Surrogate-model predictions

With ML-estimated r2SCAN meta-GGA, we obtain for interstitial Fe (Fe_i) diffusion in MgO (q = +3) a migration barrier of 0.89 eV.
With ML-HSE06 hybrid DFT, we obtain for Ca on Hf's site next to Ca on Hf's site in monoclinic HfO2 (P21/c) a binding energy Eb for (Ca_Hf–Ca_Hf)^{2-} formed from Ca_Hf^{2-} + Ca_Hf^{0} (positive = bound) of 0.86 eV.
Calculations on a defect pair of an interstitial Cu atom and a substitutional N impurity at the O site in bixbyite In2O3 (Ia-3, #206) with estimated HSE06 hybrid DFT yield a binding energy Eb for (N_O–Cu_i)^{1+} formed from N_O^{0} + Cu_i^{1+} (positive = bound) of 0.92 eV.
With surrogate HSE06 hybrid DFT, we obtain for Be on In's site next to interstitial Ni in zinc-blende InP (F-43m) a binding energy Eb for Fermi energy at the conduction band edge (positive = bound) of 0.29 eV.